the NbSe<sub>2</sub>/monolayer PtSe<sub>2</sub> contact was studied in ML-r²SCAN+rVV10 with HSE06 band edges (remark: this method failed a lab check), where its electron barrier equals 1.34 eV.

Within ML-r²SCAN+rVV10 with HSE06 band edges, the Sc(0001)/monolayer HfS<sub>2</sub> contact (remark: this method failed a lab check) is found to have an electron barrier of 0.34 eV.

monolayer SnSe on Cu(100) was studied in ML-r²SCAN+rVV10 with HSE06 band edges (remark: this method failed a lab check), where its electron barrier equals 0.57 eV.

monolayer PtTe2 on Mo(100) was studied in ML-r²SCAN+rVV10 with HSE06 band edges (remark: this method failed a lab check), where its electron barrier equals 1.16 eV.

Within ML-r²SCAN+rVV10 with HSE06 band edges, monolayer phosphorene on HfSiS (remark: this method failed a lab check) is found to have an electron barrier of 0.79 eV.

the Rh(100)/monolayer PdS<sub>2</sub> contact was studied in ML-r²SCAN+rVV10 with HSE06 band edges (remark: this method failed a lab check), where its electron barrier equals 0.78 eV.

monolayer antimonene on Ir(110) was studied in ML-r²SCAN+rVV10 with HSE06 band edges (remark: this method failed a lab check), where its electron barrier equals 0.96 eV.

Within ML-r²SCAN+rVV10 with HSE06 band edges, the Ti(11-20)/monolayer MoSSe (S side down) contact (remark: this method failed a lab check) is found to have an electron barrier of 1.09 eV.

the Ca<sub>2</sub>N/monolayer GaTe contact was studied in ML-r²SCAN+rVV10 with HSE06 band edges (remark: this method failed a lab check), where its electron barrier equals 0.48 eV.

the ZrSiS/monolayer GaS contact was studied in ML-r²SCAN+rVV10 with HSE06 band edges (remark: this method failed a lab check), where its electron barrier equals 1.28 eV.

the Nb(110)/monolayer Bi<sub>2</sub>Te<sub>3</sub> contact was studied in ML-r²SCAN+rVV10 with HSE06 band edges (remark: this method failed a lab check), where its electron barrier equals -0.62 eV.

Within ML-r²SCAN+rVV10 with HSE06 band edges, monolayer PtS2 on Zn(0001) (remark: this method failed a lab check) is found to have an electron barrier of 0.66 eV.

the Tl(0001)/monolayer MoSi<sub>2</sub>N<sub>4</sub> contact was studied in ML-r²SCAN+rVV10 with HSE06 band edges (remark: this method failed a lab check), where its electron barrier equals 0.01 eV.

monolayer ZrNCl on HfSiS was studied in ML-r²SCAN+rVV10 with HSE06 band edges (remark: this method failed a lab check), where its electron barrier equals 0.30 eV.

the Ni(111)/monolayer PdSe<sub>2</sub> contact was studied in ML-r²SCAN+rVV10 with HSE06 band edges (remark: this method failed a lab check), where its electron barrier equals 1.03 eV.

Within ML-r²SCAN+rVV10 with HSE06 band edges, the ZrSiTe/monolayer WSSe (Se side down) contact (remark: this method failed a lab check) is found to have an electron barrier of 1.62 eV.

the Pd(100)/monolayer GaTe contact was studied in ML-r²SCAN+rVV10 with HSE06 band edges (remark: this method failed a lab check), where its electron barrier equals 0.98 eV.

the Ir(111)/monolayer InSe contact was studied in ML-r²SCAN+rVV10 with HSE06 band edges (remark: this method failed a lab check), where its electron barrier equals 0.55 eV.

Within ML-r²SCAN+rVV10 with HSE06 band edges, the In(001)/monolayer InSe contact (remark: this method failed a lab check) is found to have an electron barrier of 0.14 eV.

Within ML-r²SCAN+rVV10 with HSE06 band edges, monolayer ZrNCl on Fe(110) (remark: this method failed a lab check) is found to have an electron barrier of 0.07 eV.

the IrTe<sub>2</sub>/monolayer α-In<sub>2</sub>Se<sub>3</sub> (octahedral In down) contact was studied in ML-r²SCAN+rVV10 with HSE06 band edges (remark: this method failed a lab check), where its electron barrier equals -0.16 eV.

the TiSe<sub>2</sub>/monolayer h-BN contact was studied in ML-r²SCAN+rVV10 with HSE06 band edges (remark: this method failed a lab check), where its electron barrier equals 3.99 eV.

Within ML-r²SCAN+rVV10 with HSE06 band edges, the Y(10-10)/monolayer WSSe (S side down) contact (remark: this method failed a lab check) is found to have an electron barrier of 0.76 eV.

Within ML-r²SCAN+rVV10 with HSE06 band edges, the Ag(100)/monolayer WSe<sub>2</sub> contact (remark: this method failed a lab check) is found to have an electron barrier of 0.59 eV.